1. LiBe2GaTe4 (I-42m), V on Li's site: ML-HSE06 (remark: further charges may be stable) charge-state transition level (0/-) referenced to the VBM 2.16 eV
2. orthorhombic copper germanium sulphide (Cmc21, #36), Ge antisite on the S site (Ge_S): ML-r2SCAN with HSE06 band edges (remark: further charges may be stable) charge-state transition level (0/-) referenced to the VBM 0.62 eV
3. Ba2VN3 (Cmce), K on Ba's site: ML-r2SCAN with HSE06 band edges (remark: further charges may be stable) charge-state transition level (0/-) referenced to the VBM 0.25 eV
4. monoclinic BiBaKI6 (C2/m, #12), Se incorporated on the Bi sublattice (Se_Bi): ML-HSE06 (remark: further charges may be stable) charge-state transition level (0/-) referenced to the VBM 1.47 eV
5. rhombohedral molybdenum sulfoselenide (R3m, #160), N incorporated on the Se sublattice (N_Se): ML-DD-RSH-CAM (remark: further charges may be stable) charge-state transition level (0/-) referenced to the VBM 0.13 eV
6. tetragonal Ge3O4 (P42/mbc, #135), N incorporated on the O sublattice (N_O): ML-HSE06 (remark: further charges may be stable) charge-state transition level (0/-) referenced to the VBM 0.68 eV
7. tetragonal BeCdTe2 (P-4m2, #115), N incorporated on the Te sublattice (N_Te): ML-r2SCAN+rVV10 with HSE06 band edges (remark: further charges may be stable) charge-state transition level (0/-) referenced to the VBM 0.06 eV
8. monoclinic Cu4Tl4Ce3NaSe9 (Cm, #8), Se vacancy (V_Se): ML-HSE06 (remark: further charges may be stable) charge-state transition level (0/-) referenced to the VBM 1.28 eV
9. monoclinic beryllium diphosphide (C2/c, #15), Ge incorporated on the P sublattice (Ge_P): ML-r2SCAN with HSE06 band edges (remark: further charges may be stable) charge-state transition level (0/-) referenced to the VBM 0.55 eV
10. cubic Y3KF10 (Fm-3m, #225), Au incorporated on the F sublattice (Au_F): ML-r2SCAN with HSE06 band edges (remark: further charges may be stable) charge-state transition level (0/-) referenced to the VBM 5.83 eV
11. Na2Ge2Se5 (Cmcm), Se vacancy: ML-HSE06 (remark: further charges may be stable) charge-state transition level (0/-) referenced to the VBM 2.15 eV
12. tetragonal Cd2TlRb2F7 (I4/mmm, #139), F antisite on the Rb site (F_Rb): ML-r2SCAN with HSE06 band edges (remark: further charges may be stable) charge-state transition level (0/-) referenced to the VBM 2.10 eV